Estimates from a network trained on simulations for real and hypothetical materials (not first-principles results)

HfMn2Sn2 in I4/mmm / ML-r²SCAN / cohesive energy with SOC: 3.8 eV atom⁻¹
triclinic Hf6Sc3In10Ga15Rh4 in P1 / ML-r²SCAN / cohesive energy with SOC: 4.0 eV atom⁻¹
hexagonal Y6RuSn2 in P-62m / ML-r²SCAN / cohesive energy with SOC: 4.7 eV atom⁻¹
ZrTa2Pt2 in Cmcm / ML-r²SCAN / cohesive energy with SOC: 6.9 eV atom⁻¹
Co4InBiN2 in P-6m2 / ML-r²SCAN / cohesive energy with SOC: 3.9 eV atom⁻¹
hexagonal Al3ZnGa2Cu4 in P-6m2 / ML-r²SCAN / cohesive energy with SOC: 3.4 eV atom⁻¹
orthorhombic DyCu7Al5 in Imm2 / ML-r²SCAN / cohesive energy with SOC: 4.1 eV atom⁻¹
orthorhombic Y6Pt2Sn in Immm / ML-r²SCAN / cohesive energy with SOC: 5.1 eV atom⁻¹
Mg16Ga7SiAg16 in P-1 / ML-r²SCAN / cohesive energy with SOC: 2.6 eV atom⁻¹
Ca20CoIr3Pt12Au4 in P4mm / ML-r²SCAN / cohesive energy with SOC: 4.3 eV atom⁻¹
monoclinic Zr3Ge2As in P21 / ML-r²SCAN / cohesive energy with SOC: 5.5 eV atom⁻¹
hexagonal HfLaInN in P-6m2 / ML-r²SCAN / cohesive energy with SOC: 5.4 eV atom⁻¹
rhombohedral Cs2K2ZnSb2 in R-3m / ML-r2SCAN+rVV10 / cohesive energy with SOC: 2.0 eV atom⁻¹
SrPd2In2 in I4/mmm / ML-r²SCAN / cohesive energy with SOC: 3.6 eV atom⁻¹
Sr3Zr4ScIn3Ni3 in P4mm / ML-r²SCAN / cohesive energy with SOC: 4.1 eV atom⁻¹
Ir2ZrSn in P63/mmc / ML-r²SCAN / cohesive energy with SOC: 6.0 eV atom⁻¹
Li2Ag2Sn3F10 in C2/c / ML-r²SCAN / cohesive energy with SOC: 3.8 eV atom⁻¹
rhombohedral Yb(SH)3 in R-3 / ML-r²SCAN / cohesive energy with SOC: 3.3 eV atom⁻¹
monoclinic NaInTeO5 in C2/c / ML-r²SCAN / cohesive energy with SOC: 4.0 eV atom⁻¹
tetragonal TiCo2Pd in P4/mmm / ML-r²SCAN / cohesive energy with SOC: 4.8 eV atom⁻¹
monoclinic SbTe2AsP6S2 in C2 / ML-r2SCAN+rVV10 / cohesive energy with SOC: 3.2 eV atom⁻¹
monoclinic Au2CuAl in Cm / ML-r²SCAN / cohesive energy with SOC: 3.9 eV atom⁻¹
rhombohedral Mg4Ag3Bi in R-3m / ML-r²SCAN / cohesive energy with SOC: 2.3 eV atom⁻¹
Ba2Ca3Y5Si10Te20 in P-6m2 / ML-r2SCAN+rVV10 / cohesive energy with SOC: 4.1 eV atom⁻¹
rhombohedral ScHf3Ta4N8 in R-3m / ML-r²SCAN / cohesive energy with SOC: 7.2 eV atom⁻¹
tetragonal La4Pd4Pt5 in I4/m / ML-r²SCAN / cohesive energy with SOC: 5.4 eV atom⁻¹
orthorhombic Y2Ir3Ge4 in Cmce / ML-r²SCAN / cohesive energy with SOC: 5.5 eV atom⁻¹
orthorhombic Pa3Nb3B4 in Amm2 / ML-r²SCAN / cohesive energy with SOC: 6.6 eV atom⁻¹
orthorhombic Ca2LaGa3 in Cmmm / ML-r²SCAN / cohesive energy with SOC: 3.3 eV atom⁻¹
orthorhombic Sc2Ir3Pd4Rh2Au in Pmm2 / ML-r²SCAN / cohesive energy with SOC: 5.3 eV atom⁻¹
hexagonal ScNiSn in P-62m / ML-r²SCAN / cohesive energy with SOC: 4.5 eV atom⁻¹
tetragonal Ta2W2As in I4/mmm / ML-r²SCAN / cohesive energy with SOC: 6.8 eV atom⁻¹